Estimates for ideal, clean interfaces

crystal	theory	remark	work of separation [J/m²]
P4/mmm NbRu(110) on P4/nmm LaOF(001)	ML-estimated r2SCAN+rVV10	this method failed a lab check: work of separation	1.5
1T-PtTe2 (0001) on top of orthorhombic Pt2Ge3 (001)	ML-estimated r2SCAN+rVV10	-	0.8